# Approximate values from a learned model for possibly hypothetical materials (not first-principles results)

ML-DFT-r2SCAN run on Rb4ZnCo7Sb8 in Pnnn, orthorhombic finished: longitudinal elastic wave velocity (v_l) = 3.13 km/s